Read every value below as a machine-learned estimate of what the stated method would give, not as a calculation or measurement. Some random noise has been added.

Entry for N occupying one Si site at the Hf5Ga3/SiGe(001) interface (remark: an idealized interface): estimated r2SCAN segregation energy (dopant energy at the best interface site minus that inside the semiconductor) = about -5.0 eV.
Going by estimated r2SCAN, the segregation energy (best interface site versus semiconductor bulk, negative values favour pile-up) for substitutional Sn at the interface that Ge(001) forms with Ti5Ge3 (Mn5Si3 type) (remark: an idealized interface) should be -0.3 eV.
In the case of the C_Ge substitutional defect located at the Ge(111)/Lu3Si5 boundary (remark: an idealized interface), the interfacial segregation energy (energy at the preferred interface site, taking the semiconductor interior as zero) from estimated r2SCAN is -2.09 eV.
In estimated r2SCAN, the interface segregation energy (referenced to the dopant inside the semiconductor, negative if the best interface site attracts it) associated with a substitutional Al atom at the boundary between Ge(001) and a film of PtAl2 (relaxed from COD 9009032) (remark: an idealized interface) is -0.6 eV.
In the estimated r2SCAN description of the Cl_i defect at the buried interface of La5Si3-covered Si(001) (remark: an idealized interface), the minimum segregation energy (interface minus semiconductor interior, at the most favourable site) is about -5.0 eV.
The estimated r2SCAN data give the minimum segregation energy (interface minus semiconductor interior, at the most favourable site) for a single Sn atom replacing Ge at the Ge(111) face beneath a layer of Ru2Si (remark: an idealized interface) as -0.10 eV.
In this work, the segregation energy per dopant atom for an interstitial Ta atom located at the Si(001)/Cr3Si boundary (remark: an idealized interface) at the estimated r2SCAN level is -3.2 eV.
